Estimates, from a fitted model

# ML-estimated direct gap [eV]; ML-estimated characteristic Debye temperature [K]; ML-estimated band-gap energy [electronvolts]; ML-estimated bulk modulus [gigapascals]; ML-estimated highest Γ-point phonon frequency [wavenumbers]
Li<sub>2</sub>H<sub>32</sub>PbC<sub>12</sub>S<sub>4</sub>: 4.01 245 3.64 10.2 3236
BaCaMgSb2: 1.23 230 0.91 35.5 250
TiHO<sub>2</sub>: 1.47 610 1.15 105 1788
W<sub>0.95</sub>Mo<sub>0.05</sub>O<sub>3</sub>: 2.32 393 2.75 107 1045
Zn<sub>2</sub>SO<sub>3</sub>: 5.16 362 4.23 78 874
monoclinic La<sub>1.49</sub>Bi<sub>0.51</sub>S<sub>3</sub> (C2/m): 1.85 260 1.51 63 315
Mg<sub>2</sub>Sn<sub>3</sub>(SbS<sub>5</sub>)<sub>2</sub>: 2.09 246 1.66 31.3 367
CuAl<sub>2</sub>S<sub>4</sub>: 1.36 375 1.47 87 450
SnS<sub>0.99</sub>Br<sub>0.01</sub>: 1.33 220 1.14 35.5 276
monoclinic RbVAs<sub>2</sub>S<sub>7</sub> (P2<sub>1</sub>/c): 1.73 197 1.49 17.9 492
ordered Cd<sub>0.875</sub>Hg<sub>0.125</sub>Te<sub>0.625</sub>S<sub>0.375</sub>: 1.26 166 1.11 48.0 288
Sn<sub>0.9</sub>P<sub>0.1</sub>S<sub>2</sub>: 2.59 215 2.20 25.8 457
Pb<sub>0.059</sub>Ge<sub>0.926</sub>Sn<sub>0.0142</sub>Al<sub>0.0008</sub>: 0.42 309 0.44 70 295
orthorhombic PrCoS<sub>3</sub> (Pnma): 0.81 330 0.65 82 361
tetragonal Ba<sub>0.2</sub>Pb<sub>0.8</sub>O<sub>1.968</sub> (P4<sub>2</sub>/mnm): 1.28 279 1.76 116 663
Sm3O4: 5.17 364 4.67 142 500